Q: What does ML-r²SCAN give for the (010) monoclinic Sr2LaTaS6 surface [No. 14] (from the bulk band edges)?
A: The ionisation energy is 6.09 eV.

Task: estimate the ML-r²SCAN result for the (301) surface of K2TiZn2SnO7 [I-4] (from the bulk band edges).
Answer: ionisation energy 6.06 eV

Q: What does ML-r2SCAN+U give for the (0001) surface of Ti6FeP2O13 [P-3] (from the bulk band edges)?
A: The ionisation energy is 4.77 eV.

Q: What does ML-r2SCAN+rVV10 give for the (100) monoclinic Bi2SeS2 surface [No. 12] (from the bulk band edges)?
A: The ionisation energy is 5.64 eV.

Q: What does ML-r²SCAN give for the (20-1) monoclinic CsRbPbSn surface [No. 15] (from the bulk band edges)?
A: The ionisation energy is 2.23 eV.

Q: What does ML-r2SCAN+U give for the (201) orthorhombic Mn2OF3 surface [No. 62] (from the bulk band edges)?
A: The ionisation energy is 5.79 eV.

Task: estimate the ML-r²SCAN result for the (10-12) trigonal magnesium metasilicate surface [No. 147] (from the bulk band edges).
Answer: ionisation energy 8.18 eV

Q: What does ML-r²SCAN give for the (001) monoclinic Na2Mg2Si5O13 surface [No. 12] (from the bulk band edges)?
A: The ionisation energy is 7.01 eV.

Task: estimate the ML-r2SCAN+U result for the (121) surface of Li2CoF4 [Imma] (from the bulk band edges).
Answer: ionisation energy 6.32 eV

Q: What does ML-HSE06 give for the (112) surface of ZnBeS2 [P41212] (from the bulk band edges)?
A: The ionisation energy is 6.93 eV.

Q: What does ML-HSE06 give for the (101) surface of Na6Li15TePO12 [P4/nmm] (from the bulk band edges)?
A: The ionisation energy is 4.38 eV.

Task: estimate the ML-r²SCAN result for the (011) triclinic Lu3AlO6 surface [No. 2] (from the bulk band edges).
Answer: ionisation energy 6.43 eV

Q: What does ML-r²SCAN give for the (01-12) surface of K3LiBe2F8 [P-3m1] (from the bulk band edges)?
A: The ionisation energy is 8.10 eV.

Q: What does ML-r²SCAN give for the (11-2) surface of CsNb(PO4)2 [C2/m] (from the bulk band edges)?
A: The ionisation energy is 8.17 eV.

Q: What does ML-r²SCAN give for the (100) cubic MgNbF6 surface [No. 225] (from the bulk band edges)?
A: The ionisation energy is 4.96 eV.

Task: estimate the ML-HSE06 result for the (110) surface of GeNb2O7 [C2/c] (from the bulk band edges).
Answer: ionisation energy 9.14 eV